# A fitted model's guesses for possibly hypothetical materials

[ML-DFT-r2SCAN] Al2NiGa3 [P4/mmm, tetragonal], (103) surface plane: vacuum work function = 4.33 eV
[ML-DFT-r2SCAN] Se3Ga2Ge2 [Immm, orthorhombic], (001) surface plane: vacuum work function = 4.51 eV